Machine-learning estimates for possibly hypothetical materials (not first-principles results)

* Ba$_4$Hf$_4$Ta$_6$Ir$_2$O$_{33}$ (C2/m), temperature: 300 K: ML-DFT (r2SCAN) lattice component of thermal diffusivity 1.18 mm²/s
* Mg$_2$TeSe$_5$ (Cm), temperature: 300 K: ML-r²SCAN+rVV10 lattice component of thermal diffusivity 1.33 mm²/s
* Sr$_3$NbSb$_3$O (Pnma), temperature: 300 K: ML-r²SCAN+rVV10 lattice component of thermal diffusivity 1.91 mm²/s
* Na$_2$TiAs$_2$ (Ibam), temperature: 300 K: ML-r²SCAN+rVV10 lattice component of thermal diffusivity 1.36 mm²/s
* InAsS2 (I4/mcm), at 300 K: ML-DFT (r2SCAN) lattice component of thermal diffusivity 1.11 mm²/s
* NaBiTeSe (R-3m), at 300 K: ML-r²SCAN+rVV10 lattice component of thermal diffusivity 0.83 mm²/s
* MgCoAsHO$_5$ (P$\bar{1}$), temperature: 300 K: ML-r²SCAN+U lattice component of thermal diffusivity 2.69 mm²/s
* HfTiO$_4$ (P$\bar{1}$), temperature: 300 K: ML-DFT (r2SCAN) lattice component of thermal diffusivity 2.05 mm²/s